Surrogate-model predictions

compound, theory, remark, result
tetragonal MoSi2 (110) grown on orthorhombic CoAsS (010), surrogate r2SCAN+rVV10, this method failed a lab check: work of separation, work of separation (WoS) 1.83 J/m²
tetragonal WSi2 (001) grown on cubic RuSi (100), surrogate r2SCAN+rVV10, this method failed a lab check: work of separation, work of separation (WoS) 4.42 J/m²
hexagonal SrPd5 (10-10) grown on tetragonal BaHBr (001), surrogate r2SCAN+rVV10, this method failed a lab check: work of separation, work of separation (WoS) 0.73 J/m²
tetragonal Hf2Si (001) grown on cubic FeRh (110), surrogate r2SCAN+rVV10, -, work of separation (WoS) 3.86 J/m²
P63/mmc Ti(0001) on I41md NbAs(101), surrogate r2SCAN+rVV10, -, work of separation (WoS) 4.06 J/m²
cubic ErNiSb (110) grown on monoclinic Cu2SiSe3 (010), surrogate r2SCAN+rVV10, -, work of separation (WoS) 1.48 J/m²
C2/c V2Se9(110) on P63/mmc AgAlO2(10-10), surrogate r2SCAN+rVV10, -, work of separation (WoS) 0.39 J/m²
hexagonal NbB2 (0001) grown on hexagonal SrCuAs (0001), surrogate r2SCAN+rVV10, this method failed a lab check: work of separation, work of separation (WoS) 1.4 J/m²
cubic Li2Te (111) grown on orthorhombic GeSe (100), surrogate r2SCAN+rVV10, -, work of separation (WoS) 0.38 J/m²
Pb(111) on NiSi2(110) (fluorite structure), surrogate r2SCAN+rVV10, "this method has passed no lab check, and failed one on pairs that react", interfacial cleavage energy 1.21 J/m²
I4/mmm In(110) on I4/mmm TiAl3(112), surrogate r2SCAN+rVV10, -, work of separation (WoS) 1.63 J/m²
tetragonal Pt2Si (100) grown on hexagonal Ti2AlN (0001), surrogate r2SCAN+rVV10, -, work of separation (WoS) 4.82 J/m²
cubic TbZn (110) grown on cubic Ti3AlC (100), surrogate r2SCAN+rVV10, -, work of separation (WoS) 2.75 J/m²
cubic LiI (110) grown on cubic BAs (110), surrogate r2SCAN+rVV10, -, work of separation (WoS) 0.26 J/m²
orthorhombic Cu2CdSiSe4 (010) grown on trigonal ZrSe2 (0001), surrogate r2SCAN+rVV10, -, work of separation (WoS) 0.26 J/m²
P4/mbm Ta3B2(111) on I4/mcm Zr2Ni(110), surrogate r2SCAN+rVV10, -, work of separation (WoS) 4.69 J/m²
hexagonal RhTe (10-10) grown on tetragonal MnPd (101), surrogate r2SCAN+rVV10, -, work of separation (WoS) 2.07 J/m²
cubic TiIr3 (100) grown on cubic Li (110), surrogate r2SCAN+rVV10, -, work of separation (WoS) 3.26 J/m²
Pm-3m FeNi3(100) on P63/m Nb3Te4(10-10), surrogate r2SCAN+rVV10, -, work of separation (WoS) 2.22 J/m²
rhombohedral RbLuO2 (0001) grown on tetragonal YPO4 (110), surrogate r2SCAN+rVV10, -, work of separation (WoS) 0.26 J/m²
P-3m1 NiTe2(0001) on Fm-3m SrTe(100), surrogate r2SCAN+rVV10, this method failed a lab check: work of separation, work of separation (WoS) 0.43 J/m²
tetragonal W5Si3 (101) grown on cubic MnS (100), surrogate r2SCAN+rVV10, this method failed a lab check: work of separation, work of separation (WoS) 1.85 J/m²
TiN (001) on a TaSi2 (0001) (C40 type) substrate, surrogate r2SCAN+rVV10, "this method has passed no lab check, and failed one on pairs that react", interfacial cleavage energy 2.42 J/m²
cubic Co2MnAl (110) grown on tetragonal AuBr (001), surrogate r2SCAN+rVV10, this method failed a lab check: work of separation, work of separation (WoS) 0.82 J/m²
tetragonal Hf3Ge2 (100) grown on rhombohedral RbTmO2 (10-14), surrogate r2SCAN+rVV10, this method failed a lab check: work of separation, work of separation (WoS) 1.84 J/m²
cubic ThN (100) grown on cubic Cu3VS4 (110), surrogate r2SCAN+rVV10, this method failed a lab check: work of separation, work of separation (WoS) 1.54 J/m²
Pnma ZrPtGe(101) on P21 AsS2(100), surrogate r2SCAN+rVV10, this method failed a lab check: work of separation, work of separation (WoS) 1.98 J/m²
orthorhombic LaRh (010) grown on tetragonal ZnP2 (001), surrogate r2SCAN+rVV10, this method failed a lab check: work of separation, work of separation (WoS) 1.36 J/m²
hexagonal Zr2InN (10-10) grown on cubic LiTl (100), surrogate r2SCAN+rVV10, -, work of separation (WoS) 1.23 J/m²
cubic CoGa (110) grown on cubic Li2S (111), surrogate r2SCAN+rVV10, this method failed a lab check: work of separation, work of separation (WoS) 0.49 J/m²
orthorhombic HfSi (110) grown on cubic Mo (110), surrogate r2SCAN+rVV10, -, work of separation (WoS) 4.14 J/m²
cubic ScPt (111) grown on hexagonal Ti3AlC2 (0001), surrogate r2SCAN+rVV10, -, work of separation (WoS) 3.62 J/m²